Learned estimates of DFT results for real and hypothetical materials:

We ran ML-r²SCAN on orthorhombic Si6Co5Pt (Immm, orthorhombic) and found that its N(EF) including spin-orbit coupling is 0.28 per eV per atom.
We ran ML-r²SCAN on orthorhombic Dy2ZnInPt2 (Pnma, orthorhombic) and found that its energy of formation including the spin-orbit interaction is -1.0 eV/atom.
When LiLaHfSO3 (P-1) is calculated with ML-r²SCAN, the stiffness matrix element C33 is 149 GPa.
We ran ML-r²SCAN+SOC on rhombohedral Na2AgYBr6 (R3, rhombohedral) and found that its magnitude of the valence-band spin splitting is 18.7 meV.